ML estimates for known or invented materials

According to ML-r²SCAN, PdSeS3 (Pnma) has a hole mass parallel to the c-axis of 1.22 m0.
According to ML-r2SCAN+rVV10, monoclinic GaTe(20-1) with a cubic TbHg(110) overlayer has a potential step due to the interface dipole of -0.49 eV.
At the ML-r2SCAN+rVV10 level, C8H5NO3 (P21/c) shows a C33 of 27 GPa.
According to ML-HSE, Ta9AsO25 (I-4) has a sub-bandgap reflectance of 0.125.
According to ML-r²SCAN, zinc ultraphosphate (ZnP4O11) (P21/c) has an electron Fröhlich coupling constant of 2.21.
According to ML-r²SCAN, RuCu2 (I4/mmm) has a reflectivity at the bottom of the spectral dip of 62.3 %.
At the ML-HSE level, BeCaLu3AlO8 (Amm2) shows a volume of 11.6 Å³/atom.
According to ML-r²SCAN, HfV2Ta6 (C2/m) has an average interband ε₂ between 800 and 2500 nm of 54.1.
At the ML-r²SCAN level, Sc4Mg5Ga (P4/mmm) shows a Poisson coefficient of 0.258.
At the ML-r2SCAN+rVV10 level, Zr2VTe6 (C2/m) shows an average interband ε₂ between 800 and 2500 nm of 15.0.
At the ML-r²SCAN level, Ga7ScO12 (P-1) shows a specific heat at constant volume at 298 K of 0.508 J g⁻¹ K⁻¹.
According to ML-r²SCAN, Zr3CoPt2ZnIn2 (Amm2) has a ΔH_f (incl. SOC) of -0.70 eV/atom.
At the ML-r²SCAN level, Cs2LiC6N9 (P63/m) shows a vibrational contribution to the free energy at 600 K of -30 meV per atom.
According to ML-HSE, Sr2LaFe3O8 (P4/mmm) has a predicted E_g (direct) of 2.88 eV.
At the ML-r2SCAN shifted to the HSE06 gap level, Nd3CoAlS7 (C2/m) shows a real part of the complex refractive index at 589 nm of 2.65.
At the ML-r²SCAN level, Pr7GaSn7Pt8Rh2 (Cm) (remark: probably metallic, and in good metals electrons carry most of the heat) shows a κ_L,min of 0.566 W m⁻¹ K⁻¹.